ML-r2SCAN+rVV10 gives ZrC (110) (rock salt structure) with a Pb (001) overlayer (remark: this method failed a lab check) a work of separation of 2.15 J/m².

ML-DFT-r2SCAN predicts that the (110) surface of ThSb4Te8 (C2/c) has an ionization energy of 5.14 eV.

ML-r2SCAN+rVV10 predicts that HfH3NdO7S (P41) has an electron effective mass of 3.7 electron masses.

ML-r2SCAN+rVV10 with HSE06 band edges predicts that P63/mmc C(0001) on Pca21 SnO2(100) (remark: this method failed a lab check) has an electron barrier of -0.22 eV.

ML-DFT-r2SCAN predicts that V3Pd (Pm-3n) has a phonon-limited resistivity at 300 K of 113 μΩ cm.

ML-r2SCAN+D3 predicts that amorphous Ge12S88 (remark: a learned potential made the glass) has a formation energy of -0.06 eV/atom.

ML-DFT-r2SCAN gives B₂O₃-HfO₂-Ta₂O₅-Al₂O₃ glass (28.5 mol% B₂O₃, 13.1 mol% Ta₂O₅ and 12.3 mol% Al₂O₃, balance HfO₂) (remark: a learned potential made the glass) a static dielectric constant of 10.7.

ML-DFT-HSE06 predicts that the (110) surface of BaTa2F12 (P1) (from the bulk band edges) has an ionization energy of 11.61 eV.

ML-DFT-HSE06 predicts that Li₃Ag₂N₇ (I4/mmm) has an estimated band gap of 0.04 eV.

ML-DFT-r2SCAN gives Ni₈Fe₆Al (P-1) a formation energy of -0.15 eV per atom.

ML-DFT-HSE06 gives the Mg(In) defect in CdInPS (R3m) (remark: further charges may be stable) a transition level above valence band (0/-1) of 0.06 eV.

ML-r2SCAN+rVV10 with HSE06 band edges predicts that the hexagonal AuSn (10-10)/monoclinic Zn₂V₂O₇ (111) contact (remark: this method failed a lab check) has an electron barrier of 0.35 eV.

ML-r2SCAN+rVV10 predicts that the (001) surface of MgGe4Te5 (I4) (from the bulk band edges) has an ionization energy of 4.50 eV.

ML-r2SCAN and r2SCAN+rVV10 gives NiMg3Se4 (P-43m) a static dielectric constant of 7.6.

ML-r2SCAN+rVV10 with HSE06 band edges gives the hexagonal Hf₃Al₃C₅ (0001)/cubic GaN (110) contact (remark: this method failed a lab check) an electron barrier of 0.75 eV.

ML-DFT-r2SCAN gives Si₀.₆₃Sc₀.₃₇OxNy glass (N/(N+O) = 0.4) (remark: a learned potential made the glass) a formation energy of -2.38 eV/atom.

ML-HSE06 + spin-orbit coupling predicts that GaAs/In₀.₃₁₂₅Al₀.₆₈₇₅As₀.₅Sb₀.₅ on AlP(001) (remark: this method failed a lab check) has a hole barrier from the first layer into the second of -0.52 eV.

ML-DFT-r2SCAN predicts that a MgY gate on a-HfO₂, with 7 O/nm² at the interface (remark: a learned potential made the glass) has a unrelaxed work of separation of 3.44 J/m².

ML-r2SCAN+rVV10 gives Cmc21 WP2(010) on P4mm BaTiO3(100) (remark: this method failed a lab check) a work of separation of 0.66 J/m².

ML-DFT-PBEsol gives a (010)-oriented Mn₃Se₄ surface (C2/m) a work function of 5.13 eV.

ML-DFT-r2SCAN predicts that TeO₂-ZnO-In₂O₃-ZrO₂ glass (18.3 mol% ZnO, 7.5 mol% In₂O₃ and 4.3 mol% ZrO₂, balance TeO₂) (remark: a learned potential made the glass) has a static dielectric constant of 18.3.

ML-r2SCAN+rVV10 predicts that Ba₁₂Mg₄Te₄Se₉S₃ (I-42m) (temperature: 300) has a mean lattice thermal conductivity with one isotope of each element at 300 K by the Boltzmann equation in r2SCAN of 1.51 W/(m K).

ML-DFT-r2SCAN predicts that Sc2Cr3O12 (R-3) (temperature: 300) has a mean lattice thermal conductivity with one isotope of each element at 300 K by the Boltzmann equation in r2SCAN of 0.98 W/(m K).

ML-DFT-HSE06 gives β-NiB₄O₇ an estimated band gap of 5.01 eV.